Surrogate-model predictions

ML-estimated r2SCAN+rVV10 run on palladium monosilicide (101) (Pnma)/trimolybdenum silicide (100) (Pm-3n) interface finished: work of interfacial separation = 3.85 J m⁻²
ML-estimated r2SCAN+rVV10 run on Pm-3n V3Ge(111) on I41md NbP(001) finished: work of interfacial separation = 4.82 J m⁻²
ML-estimated r2SCAN+rVV10 run on niobium(110) (Im-3m)/diiridium phosphide (110) (Fm-3m) interface finished: work of interfacial separation = 4.98 J m⁻²
ML-estimated r2SCAN+rVV10 run on Im-3m W(110) on Fm-3m TbAs(100) finished: work of interfacial separation = 2.48 J m⁻²
ML-estimated r2SCAN+rVV10 run on Pm(0001) (P63/mmc)/silver aluminum telluride (110) (I-42d) interface (remark: this method failed a lab check: work of separation) finished: work of interfacial separation = 1.65 J m⁻²
ML-estimated r2SCAN+rVV10 run on Cmce CoGe2(110) on Pnnm CrB4(001) finished: work of interfacial separation = 3.5 J m⁻²
ML-estimated r2SCAN+rVV10 run on sodium pentasulfide (011) (Pnma)/zinc sulfide (110) (F-43m) interface finished: work of interfacial separation = 0.23 J m⁻²
ML-estimated r2SCAN+rVV10 run on copper dialuminide (101) (I4/mcm)/Hf3Te2(001) (I4/mmm) interface finished: work of interfacial separation = 0.46 J m⁻²
ML-estimated r2SCAN+rVV10 run on Pm-3m ZrRu(100) on I41md NbP(103) finished: work of interfacial separation = 4.1 J m⁻²
ML-estimated r2SCAN+rVV10 run on BaCu2O2(001) (I41/amd)/cobalt sulfarsenide (100) (Pca21) interface finished: work of interfacial separation = 1.24 J m⁻²
ML-estimated r2SCAN+rVV10 run on P4/mmm TiAl(101) on P-3m1 SrMg2N2(0001) (remark: this method failed a lab check: work of separation) finished: work of interfacial separation = 1.8 J m⁻²
ML-estimated r2SCAN+rVV10 run on tantalum nitride (100) (Fm-3m)/PdGa(100) (P213) interface finished: work of interfacial separation = 2.03 J m⁻²